# Neural-network predictions for real and hypothetical materials (not calculations)

ReMo gate on a-HfO2 by ML-DFT-r2SCAN (remark: a learned potential made the glass) → unrelaxed work of separation 2.83 J/m²
Al3Mn gate on a-SiO2 by ML-DFT-r2SCAN (remark: a learned potential made the glass) → unrelaxed work of separation 0.59 J/m²